These calculated values have been blurred a little, so none is exact

Within approximate r²SCAN, W interstitial migration in AlLaO3 (No. 167) (rhombohedral, charge state +2, unpaired electrons: 2) (remark: If the spin changes on the way, to 0 unpaired electrons, the barrier in r2SCAN could be as low as 1.05 eV, or lower if opposite spins part; If the spin changes on the way, to 0 unpaired electrons, the barrier in HSE06 could be as low as 1.02 eV, or lower if opposite spins part) is found to have a migration barrier (along [1 2 -1]) of 1.57 eV.
Sr migration by the vacancy mechanism in GeO2 (P42/mnm) (rutile, on Ge's site, paired with a vacancy of Ge, charge -6) was studied in approximate r²SCAN (remark: The guest and the vacancy have formal charges of one sign, so they may repel, and be kept together only by the definition), where its migration barrier (along [1 1 0]) equals 2.49 eV.
The Si–vacancy pair moving on the Rh sublattice in Rh was studied in approximate r²SCAN, where its migration barrier (in all three dimensions) equals 1.17 eV.
Co migration by the interstitial mechanism in LiTaO3 (R3c) (rhombohedral, charge +3) was studied in approximate HSE06 (remark: At the highest saddle the closed shell isn't the lowest electronic state; If the spin changes on the way, to 2 unpaired electrons, the barrier in r2SCAN could be as low as 1.93 eV; If the spin changes on the way, to 2 unpaired electrons, the barrier in HSE06 could be as low as 1.76 eV; If the spin changes on the way, to 4 unpaired electrons, the barrier in r2SCAN in the smaller cell could be as low as 2.35 eV), where its migration barrier (in all three dimensions) equals 2.59 eV.
B interstitial migration in YOF (No. 166) (rhombohedral, charge state +3) was studied in approximate HSE06 (remark: In r2SCAN a form with the displaced host atom further from the guest, or the host further rearranged, lies up to 0.2 eV below the lowest compact form; In r2SCAN the search met a form with two or more host atoms on other elements' sites, 1.2 eV under the path's top), where its migration barrier (within the (0 0 1) plane) equals 0.66 eV.
Within approximate r²SCAN, the Ga–vacancy pair moving on the Zn sublattice in ZnTe (charge state -1) is found to have a migration barrier (in all three dimensions) of 1.01 eV.
Sb interstitial migration in Ga2O3 (No. 12) (β-phase, charge state +5) was studied in approximate HSE06 (remark: r2SCAN's barrier changed by +0.42 eV from the smaller supercell to the larger, so it may not be converged in the cell's size; In r2SCAN a form with the displaced host atom further from the guest, or the host further rearranged, lies up to 0.7 eV below the lowest compact form; The r2SCAN search in 90 sites also met a path whose top is at only about 1.3 eV), where its migration barrier (along [0 0 1]) equals 1.84 eV.
Ti interstitial migration in Ge (charge state +2, unpaired electrons: 2) was studied in approximate r²SCAN, where its migration barrier (in all three dimensions) equals 0.82 eV.
Within approximate r²SCAN, the B–vacancy pair moving on the In sublattice in InP (charge state -3) is found to have a migration barrier (in all three dimensions) of 2.43 eV.
Ar interstitial migration in GaSb (charge state 0) was studied in approximate HSE06, where its migration barrier (in all three dimensions) equals 1.3 eV.
Within approximate HSE06, Ag migration by the interstitial mechanism in BN (F-43m) (zinc-blende, charge +1) is found to have a migration barrier (in all three dimensions) of 1.83 eV.
Within approximate r²SCAN, Cr interstitial migration in GaP (charge state +1, unpaired electrons: 5) is found to have a migration barrier (in all three dimensions) of 0.74 eV.
Hf interstitial migration in CaF2 (No. 225) (fluorite-type, charge state +4) was studied in approximate r²SCAN (remark: 3 of the search's elastic bands or relaxations gave no result, which could hide a lower path; In r2SCAN a form with the displaced host atom further from the guest, or the host further rearranged, lies up to 0.7 eV below the lowest compact form; The r2SCAN search in 324 sites also met a path whose top is at only about 2.3 eV), where its migration barrier (in all three dimensions) equals 2.18 eV.
Ti interstitial migration in WS2 (No. 194) (bulk 2H, charge state +1, unpaired electrons: 3) was studied in approximate r²SCAN, where its migration barrier (within the (0 0 1) plane) equals 0.8 eV.
The Si–vacancy pair moving on the Mo sublattice in Mo was studied in approximate r²SCAN, where its migration barrier (in all three dimensions) equals 1.4 eV.
Within approximate r²SCAN, Au interstitial migration in WSe2 (No. 194) (bulk 2H, charge state +1) (remark: r2SCAN's barrier changed by -0.12 eV from the smaller supercell to the larger, so it may not be converged in the cell's size) is found to have a migration barrier (within the (0 0 1) plane) of 0.02 eV.
The Al–vacancy pair moving on the Ti sublattice in Ti (No. 194) (hcp) was studied in approximate r²SCAN, where its migration barrier (within the (0 0 1) plane) equals 1.19 eV.
Within approximate r²SCAN, C interstitial migration in HfO2 (No. 14) (monoclinic, charge state +4) is found to have a migration barrier (along [0 0 1]) of 0.76 eV.
Within approximate r²SCAN, the Cu–vacancy pair moving on the Zr sublattice in ZrN (No. 225) (rock-salt) is found to have a migration barrier (in all three dimensions) of 3.03 eV.
K interstitial migration in MoS2 (No. 194) (bulk 2H, charge state +1) was studied in approximate r²SCAN (remark: r2SCAN's barrier changed by -0.35 eV from the smaller supercell to the larger, so it may not be converged in the cell's size), where its migration barrier (within the (0 0 1) plane) equals 1.8 eV.